Estimated by a model fitted to DFT

formula & theory & remark & interfacial work of separation [J/m2] \\
\hline
trigonal Sb$_{2}$Te(0001)/cubic V$_{3}$Ge(111) & surrogate r²SCAN+rVV10 & - & 2.52 \\
cubic FeRh(100)/tetragonal TiAl(110) & surrogate r²SCAN+rVV10 & - & 3.74 \\
tetragonal Zr$_{3}$Te(110)/cubic TlBr(110) & surrogate r²SCAN+rVV10 & this method failed a lab check: work of separation & 1.67 \\
orthorhombic TiGe$_{2}$(010)/rhombohedral MgTiO$_{3}$(0001) & surrogate r²SCAN+rVV10 & this method failed a lab check: work of separation & 0.82 \\
cubic LaZn(111)/cubic Li(100) & surrogate r²SCAN+rVV10 & - & 1.31 \\
rhombohedral CaCO$_{3}$(10$\bar{1}$1)/rhombohedral RbLuSe$_{2}$(10$\bar{1}$4) & surrogate r²SCAN+rVV10 & - & 0.65 \\
W(100) [Im$\bar{3}$m]/cubic MgPd(111) & surrogate r²SCAN+rVV10 & - & 4.04 \\
cubic LaPb$_{3}$(110)/cubic TiRu(110) & surrogate r²SCAN+rVV10 & - & 2.39 \\